Surrogate-model predictions for materials that may not exist (not simulated directly)

We ran ML-DFT (r2SCAN) on the BaSi–ZnO (10-10) interface and found that its interface energy is -2.1 J/m².
When Ag2Cu3Ni5O15 (P6mm) is calculated with ML-DFT (r2SCAN), the estimated band gap is 0.0 eV.
We ran ML-DFT (r2SCAN) on the tungsten–scandium anti-site defect pair in Sc2Te5W (P1) (charge: 0) and found that its energy to exchange two nearby atoms is 1.3 eV.
We ran ML-r²SCAN+rVV10 on SrInGaTe4 (P4/nbm) (remark: without LO-TO splitting) and found that its top optical phonon is 226 cm⁻¹.
When Cu2ZnSnSe4 (P-42m) is calculated with ML-DFT (r2SCAN) (remark: without LO-TO splitting), the top optical phonon is 230 cm⁻¹.
When the Tl (0001)/HfO2 (111) (baddeleyite structure) interface is calculated with ML-r²SCAN+rVV10 with HSE06 band edges, the electron barrier is 1.3 eV.
We ran ML-DFT (r2SCAN) on a-HfO2 with a Nb3Be overlayer (remark: a learned potential made the glass; this method failed a lab check) and found that its effective work function is 3.7 eV.
We ran ML-r²SCANh on KLaO6Ti2 (C2/c) (remark: without LO-TO splitting) and found that its top optical phonon is 868 cm⁻¹.